Learned estimates of DFT results for possibly hypothetical materials.

ML-HSE06 run on K2CuO2 [#71] finished: estimated band gap Eg = 3.08 eV
ML-r²SCAN run on Cu3TeS2 [#44], (0 2 1) surface plane finished: surface energy γ = 0.40 J/m²
ML-r²SCAN run on CsYP2Se7 [C2] finished: εs = 9.1
ML-r²SCAN run on Ga9Si9Ni9Pt5 [#31] finished: estimated band gap Eg = 0.00 eV
ML-r²SCAN+D3 run on germanium-antimony-selenium glass (17 at.% Ge, 18 at.% Sb and 65 at.% Se) (remark: a learned potential made the glass) finished: energy of formation per atom = -0.19 eV per atom
ML-r²SCAN+rVV10 run on ZnThTe2 [R3m], temperature: 300 finished: isotopically pure average lattice thermal conductivity at 300 K (r2SCAN, BTE) = 3.4 W/(m·K)
ML-r²SCAN+rVV10 run on LiGa5Te8 [P-42m] finished: estimated band gap Eg = 0.83 eV
ML-r²SCAN run on Ti (titanium) [#194], dilute solid solution of antimony finished: dissolution energy from the elemental solute = -1.33 eV
ML-r²SCAN+rVV10 run on LiPaTeI2 [P3m1], (0001) surface finished: surface energy γ = 0.11 J/m²
an ML model of a dielectric-dependent hybrid + spin-orbit coupling run on PbGe0.25Zr0.75O3/KTaO3 heterojunction grown on SrZr0.25Sn0.75O3(001) (remark: this method failed a lab check) finished: conduction band discontinuity ΔEc (positive if higher in KTaO3) = -0.54 eV
ML-r²SCAN run on VPt/Ga2AsSb(001) finished: interface energy = 0.78 J/m²
ML-r²SCAN+rVV10 with HSE06 band edges run on MnCd3S4 [#38], S-on-Cd antisite (SCd) (remark: further charges may be stable) finished: charge-state transition level (0/−) referenced to the VBM = 1.57 eV